Machine-learning estimates for possibly hypothetical materials (not calculations).

BaPdSi4 (113) in No. 12
functional: ML-DFT (r2SCAN)
surface formation energy: 0.80 J m⁻²

In4Zn2S in No. 12
functional: ML-DFT (r2SCAN)
shear elastic modulus: 15.7 GPa